Compound	Space group	Case	Method	Remark	Result
(H3O)Ag(HSO4)2	P2_1/c	-	ML-r²SCAN+rVV10	-	formation energy -1.15 eV per atom
O dissolved in Mo at 450 K	-	-	ML-DFT-r2SCAN	-	free energy of segregation to grain boundaries -2.68 eV
amorphous P–N (51 at.% P and 49 at.% N, mass density 3.486 g cm⁻³)	-	-	ML-r²SCAN+rVV10	a learned potential made the glass	formation energy -0.21 eV/atom
tetragonal Cr5Si3	-	(101) surface plane	ML-RPBE	-	adsorption energy of N by RPBE -0.99 eV
MgPSe3 (0001)/BaSnO3 (100), coincidence cell 2	-	-	ML-r²SCAN+rVV10	this method failed a lab check	work of separation 0.37 J/m²
amorphous Ge27Se52S21	-	-	ML-r²SCAN+rVV10	a learned potential made the glass	density 3.68 g/cm³
RhSi (100)/tetragonal HfO2 (001) interface	-	-	ML-r²SCAN+rVV10 with HSE06 band edges	this method failed a lab check	electron barrier 1.63 eV
Hf7C8	P-1	(1-11) surface	ML-DFT-r2SCAN	-	work function 3.95 eV